Output of a DFT surrogate (not simulated directly)

1. two-layer Ni₃Pb₂Te₂: ML-r2SCAN+rVV10 (remark: this method failed a lab check) work of separation 0.483 J/m²